Machine-learning estimates, not calculations

compound & theory & separation work [J/m^2] \\
\hline
TmAu (100) on TaMoN (001) & ML-r2SCAN+rVV10 & 2.45 \\
LaMg$_{3}$ (111) on AlTi$_{4}$N$_{3}$ (0001) & ML-r2SCAN+rVV10 & 2.62 \\